# Learned estimates of DFT results for possibly hypothetical materials (not simulated directly)

ML-r2SCAN with HSE06 band edges gives In on the vanadium site (In(V)) in BiMgO₅V in P2₁/c, No. 14 (remark: further charges may be stable) a transition level above valence band (0/-1) of 1.41 eV.
ML-r2SCAN with HSE06 band edges gives an As-on-Zn antisite defect (As(Zn)) in As₂GeZn in I4̄2d, No. 122 (remark: further charges may be stable) a transition level above valence band (0/-1) of 1.01 eV.
ML-r2SCAN with HSE06 band edges gives Fe on the Mg site (Fe(Mg)) in Bi₂Mg₃ in Ia3̄, No. 206 (remark: further charges may be stable) a transition level above valence band (0/-1) of 0.89 eV.
ML-HSE06 predicts that F on the O site (F(O)) in O₁₀Sc₂Se₃ in P2₁/c, No. 14 (remark: further charges may be stable) has a transition level above valence band (0/-1) of 3.41 eV.
ML-r2SCAN with HSE06 band edges gives C on the N site (C(N)) in Ca₂Li₄MgN₆Si₂ in C2/m, No. 12 (remark: further charges may be stable) a transition level above valence band (0/-1) of 1.62 eV.
ML-HSE06 predicts that Al on Ge's site in NaGe2(AsO4)3 in R-3c (remark: further charges may be stable) has a transition level above valence band (0/-1) of 0.72 eV.
ML-HSE06 gives N on the S site (N(S)) in GeS₂ in I4̄2d, No. 122 (remark: further charges may be stable) a transition level above valence band (0/-1) of 1.17 eV.
ML-r2SCAN with HSE06 band edges gives Li on Ca's site in CaZr2TeO8 in Cmmm (remark: further charges may be stable) a transition level above valence band (0/-1) of 1.07 eV.
ML-HSE06 predicts that Si on the Al site (Si(Al)) in Al₂B₂F₂O₆Sn in I4₁/amd, No. 141 (remark: further charges may be stable) has a transition level above valence band (0/-1) of 4.41 eV.
ML-HSE06 predicts that Fe on the Bi site (Fe(Bi)) in Bi₂O₃ in Pccn, No. 56 (remark: further charges may be stable) has a transition level above valence band (0/-1) of 2.02 eV.
ML-HSE06 predicts that Mn on the Sn site (Mn(Sn)) in O₆SnTa₂ in P2/c, No. 13 (remark: further charges may be stable) has a transition level above valence band (0/-1) of 2.66 eV.
ML-HSE06 gives N on the O site (N(O)) in Al₂HfNiO₆ in R3, No. 146 (remark: further charges may be stable) a transition level above valence band (0/-1) of 2.08 eV.
ML-HSE06 gives Li on Ca's site in CaSi2O5 in P-1 (remark: further charges may be stable) a transition level above valence band (0/-1) of 0.79 eV.
ML-HSE06 predicts that N on Te's site in Ag2InGaTe4 in I-4 (remark: further charges may be stable) has a transition level above valence band (0/-1) of 0.03 eV.
ML-r2SCAN with HSE06 band edges gives C on the O site (C(O)) in ordered In₀.₅Ga₁.₅O₃ in P1̄, No. 2 (remark: further charges may be stable) a transition level above valence band (0/-1) of 2.83 eV.
ML-HSE06 gives S on Bi's site in K3LaBi2Se6 in C2/m (remark: further charges may be stable) a transition level above valence band (0/-1) of 0.99 eV.
ML-HSE06 predicts that a S-on-Ga antisite defect (S(Ga)) in AgGaS₂ in I4̄2d, No. 122 (remark: further charges may be stable) has a transition level above valence band (0/-1) of 1.05 eV.
ML-HSE06 gives Fe on the Ga site (Fe(Ga)) in ordered Ga₁.₅Al₀.₅O₃ in P1̄, No. 2 (remark: further charges may be stable) a transition level above valence band (0/-1) of 3.76 eV.
ML-HSE06 gives Zr on the Si site (Zr(Si)) in AsCdPSi in I2₁2₁2₁, No. 24 (remark: further charges may be stable) a transition level above valence band (0/-1) of 1.69 eV.
ML-r2SCAN+rVV10 with HSE06 band edges predicts that a S-on-Li antisite defect (S(Li)) in KLi₂S₄Sb in I4̄2m, No. 121 (remark: further charges may be stable) has a transition level above valence band (0/-1) of 1.71 eV.
ML-r2SCAN+rVV10 with HSE06 band edges predicts that S on P's site in Ba2In5P5 in Pnma (remark: further charges may be stable) has a transition level above valence band (0/-1) of 0.84 eV.
ML-r2SCAN with HSE06 band edges predicts that C on the O site (C(O)) in Bi₂O₅Sr₂ in P2₁/m, No. 11 (remark: further charges may be stable) has a transition level above valence band (0/-1) of 2.54 eV.
ML-HSE06 predicts that vanadium on the Li site in AlLiMgS₃ in Cc, No. 9 (remark: further charges may be stable) has a transition level above valence band (0/-1) of 4.39 eV.
ML-r2SCAN with HSE06 band edges predicts that Al on Ge's site in Cu2CdGeSe2S2 in Fmm2 (remark: further charges may be stable) has a transition level above valence band (0/-1) of 0.03 eV.